# Approximate values from a learned model for known or invented materials

We ran ML-HSE06+SOC on the Al$_{0.9375}$Ga$_{0.0625}$As/InP heterojunction on a (001) GaAs substrate (remark: this method failed a lab check) and found that its band offset VBM(Al$_{0.9375}$Ga$_{0.0625}$As) − VBM(InP) is -0.2 eV.
We ran ML-HSE06+SOC on the GaAs/Si$_{0.78125}$Ge$_{0.21875}$ heterojunction on a (001) Al$_{0.25}$Ga$_{0.75}$As substrate (remark: this method failed a lab check) and found that its band offset VBM(GaAs) − VBM(Si$_{0.78125}$Ge$_{0.21875}$) is 0.0 eV.
When the Si$_{0.6875}$Ge$_{0.21875}$Sn$_{0.09375}$/Si$_{0.15625}$Ge$_{0.84375}$ heterojunction on a (001) Si$_{0.5}$Ge$_{0.5}$ substrate is calculated with ML-HSE06+SOC (remark: this method failed a lab check), the band offset VBM(Si$_{0.6875}$Ge$_{0.21875}$Sn$_{0.09375}$) − VBM(Si$_{0.15625}$Ge$_{0.84375}$) is -0.3 eV.
We ran ML-HSE06+SOC on the Al$_{0.125}$Ga$_{0.875}$As/Al$_{0.6875}$Ga$_{0.3125}$As$_{0.6875}$Sb$_{0.3125}$ heterojunction on a (001) GaAs substrate (remark: this method failed a lab check) and found that its band offset VBM(Al$_{0.125}$Ga$_{0.875}$As) − VBM(Al$_{0.6875}$Ga$_{0.3125}$As$_{0.6875}$Sb$_{0.3125}$) is -0.2 eV.
We ran ML-HSE06+SOC on InAs0.0625P0.9375/Hg0.1875Zn0.5Mg0.3125S0.1875Te0.8125 on GaSb(110) (remark: this method failed a lab check) and found that its band offset VBM(InAs$_{0.0625}$P$_{0.9375}$) − VBM(Hg$_{0.1875}$Zn$_{0.5}$Mg$_{0.3125}$S$_{0.1875}$Te$_{0.8125}$) is 0.0 eV.
When the In$_{0.8125}$Ga$_{0.1875}$As/GaAs$_{0.3125}$Sb$_{0.6875}$ heterojunction on a (001) GaAs substrate is calculated with ML-HSE06+SOC (remark: this method failed a lab check), the band offset VBM(In$_{0.8125}$Ga$_{0.1875}$As) − VBM(GaAs$_{0.3125}$Sb$_{0.6875}$) is -0.6 eV.
When the In$_{0.1875}$Al$_{0.8125}$As$_{0.75}$P$_{0.25}$/GaAs$_{0.4375}$P$_{0.5625}$ heterojunction on a (001) GaAs substrate is calculated with ML-HSE06+SOC (remark: this method failed a lab check), the band offset VBM(In$_{0.1875}$Al$_{0.8125}$As$_{0.75}$P$_{0.25}$) − VBM(GaAs$_{0.4375}$P$_{0.5625}$) is -0.4 eV.
When the AlAs$_{0.75}$Sb$_{0.25}$/Ge heterojunction on a (110) GaAs substrate is calculated with ML-HSE06+SOC (remark: this method failed a lab check), the band offset VBM(AlAs$_{0.75}$Sb$_{0.25}$) − VBM(Ge) is -0.8 eV.
When the Zn$_{0.625}$Cd$_{0.375}$Te/In$_{0.1875}$Ga$_{0.8125}$As$_{0.875}$Sb$_{0.125}$ heterojunction on a (110) ZnTe substrate is calculated with ML-HSE06+SOC (remark: this method failed a lab check), the band offset VBM(Zn$_{0.625}$Cd$_{0.375}$Te) − VBM(In$_{0.1875}$Ga$_{0.8125}$As$_{0.875}$Sb$_{0.125}$) is -0.3 eV.
We ran ML-HSE06+SOC on the In$_{0.5}$Ga$_{0.5}$As/Zn$_{0.5625}$Cd$_{0.4375}$S$_{0.3125}$Se$_{0.6875}$ heterojunction on a (001) Al$_{0.1875}$Ga$_{0.8125}$Sb substrate (remark: this method failed a lab check) and found that its band offset VBM(In$_{0.5}$Ga$_{0.5}$As) − VBM(Zn$_{0.5625}$Cd$_{0.4375}$S$_{0.3125}$Se$_{0.6875}$) is 0.8 eV.
When the In$_{0.8125}$Ga$_{0.1875}$As$_{0.6875}$P$_{0.3125}$/InAs$_{0.25}$P$_{0.75}$ heterojunction on a (001) InAs$_{0.125}$P$_{0.875}$ substrate is calculated with ML-HSE06+SOC (remark: this method failed a lab check), the band offset VBM(In$_{0.8125}$Ga$_{0.1875}$As$_{0.6875}$P$_{0.3125}$) − VBM(InAs$_{0.25}$P$_{0.75}$) is 0.2 eV.
When the Al$_{0.1875}$Ga$_{0.8125}$As$_{0.8125}$Sb$_{0.1875}$/AlAs heterojunction on a (001) GaAs substrate is calculated with ML-HSE06+SOC (remark: this method failed a lab check), the band offset VBM(Al$_{0.1875}$Ga$_{0.8125}$As$_{0.8125}$Sb$_{0.1875}$) − VBM(AlAs) is 0.8 eV.
When the GaAs$_{0.5625}$P$_{0.4375}$/Al$_{0.1875}$Ga$_{0.8125}$As heterojunction on a (001) In$_{0.125}$Al$_{0.875}$As substrate is calculated with ML-HSE06+SOC (remark: this method failed a lab check), the band offset VBM(GaAs$_{0.5625}$P$_{0.4375}$) − VBM(Al$_{0.1875}$Ga$_{0.8125}$As) is 0.0 eV.
When the MgTe/CdSe$_{0.0625}$Te$_{0.9375}$ heterojunction on a (001) CdSe$_{0.625}$Te$_{0.375}$ substrate is calculated with ML-HSE06+SOC (remark: this method failed a lab check), the band offset VBM(MgTe) − VBM(CdSe$_{0.0625}$Te$_{0.9375}$) is -0.7 eV.
When the Al$_{0.1875}$Ga$_{0.8125}$As/AlP heterojunction on a (110) GaAs substrate is calculated with ML-HSE06+SOC (remark: this method failed a lab check), the band offset VBM(Al$_{0.1875}$Ga$_{0.8125}$As) − VBM(AlP) is 0.8 eV.
When the Si$_{0.53125}$Ge$_{0.46875}$/Si$_{0.3125}$Ge$_{0.6875}$ heterojunction on a (001) Si$_{0.5}$Ge$_{0.5}$ substrate is calculated with ML-HSE06+SOC (remark: this method failed a lab check), the band offset VBM(Si$_{0.53125}$Ge$_{0.46875}$) − VBM(Si$_{0.3125}$Ge$_{0.6875}$) is -0.2 eV.